Estimates for ideal, clean interfaces

Pm-3m TbZn(110) on P63/mcm Hf5Ge3(10-10)
functional: surrogate r2SCAN+rVV10
work of separation: 2.97 J/m²

Cu<sub>2</sub>HgSiSe<sub>4</sub>(010) deposited on Nd<sub>2</sub>O<sub>2</sub>S(0001)
functional: surrogate r2SCAN+rVV10
work of separation: 0.7 J/m²

NbSb<sub>2</sub>(10-1) deposited on SrSb<sub>2</sub>O<sub>6</sub>(11-20)
functional: surrogate r2SCAN+rVV10
remark: this method failed a lab check: work of separation
work of separation: 0.75 J/m²

Pm-3m CoAl(110) on P-3m1 TiTe2(0001)
functional: surrogate r2SCAN+rVV10
work of separation: 1.11 J/m²

CsF(100) deposited on BaSnO<sub>3</sub>(110)
functional: surrogate r2SCAN+rVV10
work of separation: 0.45 J/m²

TiB<sub>2</sub>(0001) deposited on tetragonal GeO<sub>2</sub>(100)
functional: surrogate r2SCAN+rVV10
remark: this method failed a lab check: work of separation
work of separation: 5.14 J/m²

TiN(100) deposited on ScPt<sub>3</sub>(100)
functional: surrogate r2SCAN+rVV10
work of separation: 2.46 J/m²

Fm-3m Ag(111) on P63/mmc Co(10-10)
functional: surrogate r2SCAN+rVV10
work of separation: 2.74 J/m²

BaBr<sub>2</sub>(100) deposited on Mg<sub>2</sub>V<sub>2</sub>O<sub>7</sub>(010)
functional: surrogate r2SCAN+rVV10
work of separation: 0.7 J/m²

Gd<sub>2</sub>BiO<sub>2</sub>(103) deposited on PrCd(110)
functional: surrogate r2SCAN+rVV10
work of separation: 1.56 J/m²

TiSi<sub>2</sub>(010) (Cmcm) deposited on MgTe<sub>2</sub>(100)
functional: surrogate r2SCAN+rVV10
remark: this method failed a lab check: work of separation
work of separation: 1.37 J/m²

HoTe(100) deposited on BaZrO<sub>3</sub>(110)
functional: surrogate r2SCAN+rVV10
remark: this method failed a lab check: work of separation
work of separation: 1 J/m²

Pm-3m BaSnO3(100) on Pm-3m RbGeI3(100)
functional: surrogate r2SCAN+rVV10
work of separation: 0.83 J/m²

TiAlN<sub>2</sub>(001) [rock salt (100)] deposited on Cd(10-11)
functional: surrogate r2SCAN+rVV10
work of separation: 1.22 J/m²

Nb<sub>3</sub>Au(111) deposited on SrH<sub>2</sub>(001)
functional: surrogate r2SCAN+rVV10
remark: this method failed a lab check: work of separation
work of separation: 1.83 J/m²

Pt<sub>2</sub>Ge(10-10) deposited on NiSb<sub>2</sub>(010)
functional: surrogate r2SCAN+rVV10
work of separation: 2.02 J/m²